ML estimates for materials that may not exist.

We ran ML-r2SCAN+rVV10 on monoclinic C12H4B2Br2S4 (space group No. 15) and found that its hole effective mass mh* is 4 mₑ.
When amorphous Ta2O5-TeO2-Ga2O3 (molar ratio 55.7:36.1:8.2) is calculated with ML-r2SCAN with HSE06's shift (remark: a learned potential made the glass; this method failed a lab check), the predicted Eg (Tauc) is 4.3 eV.
We ran ML-r²SCAN on a neutral B vacancy in hexagonal PtB (space group No. 187) (B-rich regime) and found that its E_form is -0.3 eV.
When Sr and Mo on each other's sites in SrMo2O7 (space group P21/c) (charge: 0) is calculated with ML-r²SCAN, the formation energy of a pair of neighbouring anti-site defects is 5.3 eV.